Surrogate-model predictions

crystal  functional  remark  work of separation [J/m²]
Fm-3m TaN(100) on P4/nmm AcOBr(001)  ML-r2SCAN+rVV10  this method failed a lab check: work of separation  0.5
cubic Ag (100) on a cubic Cr (110) substrate  ML-r2SCAN+rVV10  -  2.97
C2/m Sr2Ru3O10(10-1) on Pnma Pd3B(001)  ML-r2SCAN+rVV10  -  2.33
Mg (0001) bonded to TaN (101̄1) (ε-TaN structure)  ML-r2SCAN+rVV10  this method has passed no lab check, and failed one on pairs that react  2.07
cubic Rb₂O (111) on a SnSe (010) [Cmcm] substrate  ML-r2SCAN+rVV10  -  0.34
cubic TiRu (100) on a cubic YPd₃ (110) substrate  ML-r2SCAN+rVV10  -  4.23
P-42m AgIn5Se8(001) on Fm-3m CrN(100)  ML-r2SCAN+rVV10  -  0.79
orthorhombic NiSi (001) on a hexagonal ZrB₂ (112̄0) substrate  ML-r2SCAN+rVV10  -  3.73
Fe (110) bonded to B-terminated MgB₂ (0001) (aluminium diboride type)  ML-r2SCAN+rVV10  this method has passed no lab check, and failed one on pairs that react  5.51
trigonal Sb₂Te (0001) on a tetragonal Ta₂Si (112) substrate  ML-r2SCAN+rVV10  -  2.27
cubic Rb₂O (100) on a tetragonal TeO₂ (100) substrate  ML-r2SCAN+rVV10  -  1.01
Fm-3m ThGe(100) on P63/mmc YCuO2(11-22)  ML-r2SCAN+rVV10  this method failed a lab check: work of separation  1.48
Ag (111) bonded to TiC (001) (rock salt type)  ML-r2SCAN+rVV10  this method has passed no lab check, and failed one on pairs that react  1.64
trigonal HfS₂ (0001) on a trigonal CaMg₂Sb₂ (0001) substrate  ML-r2SCAN+rVV10  -  0.52
hexagonal Ti₂AlC (0001) on a cubic NbIr₃ (100) substrate  ML-r2SCAN+rVV10  -  6.41
orthorhombic NiB (010) on an orthorhombic ZrSi₂ (021) substrate  ML-r2SCAN+rVV10  -  2.88